| Compound | Space group | Case | Theory | Result |
|---|---|---|---|---|
| Al14Ga2Sn7GeS32 | Pccn, No. 56 | - | ML-r2SCAN | r2SCAN-BTE orientationally averaged lattice thermal conductivity at 300 K in the isotopically pure limit 1.46 W m-1 K-1 |
| SrCaCuO3 | P321 | at 300 K | ML-r2SCAN | lattice thermal conductivity κ_pure of isotopically pure material 4.1 W m-1 K-1 |
| Cd3BeTe4 | P-43m, No. 215 | temperature: 300 K | ML-r2SCAN+rVV10 | lattice thermal conductivity κ_pure of isotopically pure material 4.6 W m-1 K-1 |
| BiGa2Ho(BO3)4 | C2 | at 300 K | ML-r2SCAN | lattice thermal conductivity κ_pure of isotopically pure material 4.1 W m-1 K-1 |
| BiTiVO6 | P21212 | at 300 K | ML-r2SCAN+U | lattice thermal conductivity κ_pure of isotopically pure material 1.61 W m-1 K-1 |
| AgBe2GaS4 | Pnma, No. 62 | - | ML-r2SCAN+rVV10 | r2SCAN-BTE orientationally averaged lattice thermal conductivity at 300 K in the isotopically pure limit 3.5 W m-1 K-1 |
| BiAl(YO3)2 | Pbcm | - | ML-r2SCAN | r2SCAN-BTE orientationally averaged lattice thermal conductivity at 300 K in the isotopically pure limit 3.9 W m-1 K-1 |
| HgMnS2 | Pmn21, No. 31 | temperature: 300 K | ML-r2SCAN+rVV10 | lattice thermal conductivity κ_pure of isotopically pure material 0.91 W m-1 K-1 |
| Rb2Ca2S3 | P21/c, No. 14 | temperature: 300 | ML-r2SCAN+rVV10 | r2SCAN-BTE orientationally averaged lattice thermal conductivity at 300 K in the isotopically pure limit 0.82 W m-1 K-1 |
| Sr2Al4Sn2PbO13 | P-1 | at 300 K | ML-r2SCAN | lattice thermal conductivity κ_pure of isotopically pure material 2.47 W m-1 K-1 |
| Ca2ZnHfS5 | Cmc21 | at 300 K | ML-r2SCAN+rVV10 | lattice thermal conductivity κ_pure of isotopically pure material 1.71 W m-1 K-1 |
| Cs7AuPb8 | Pa-3, No. 205 | temperature: 300 | ML-r2SCAN+rVV10 | r2SCAN-BTE orientationally averaged lattice thermal conductivity at 300 K in the isotopically pure limit 0.240 W m-1 K-1 |
| AgZn2AlS4 | I-42m, No. 121 | temperature: 300 K | ML-r2SCAN | lattice thermal conductivity κ_pure of isotopically pure material 4.4 W m-1 K-1 |
| Li5Mg2Ga9As8S6 | C2/m | - | ML-r2SCAN | r2SCAN-BTE orientationally averaged lattice thermal conductivity at 300 K in the isotopically pure limit 4.9 W m-1 K-1 |
| Al3RhS6 | R-3, No. 148 | temperature: 300 | ML-r2SCAN+rVV10 | r2SCAN-BTE orientationally averaged lattice thermal conductivity at 300 K in the isotopically pure limit 6.9 W m-1 K-1 |
| BiTiF7 | P21 | at 300 K | ML-r2SCAN | lattice thermal conductivity κ_pure of isotopically pure material 0.84 W m-1 K-1 |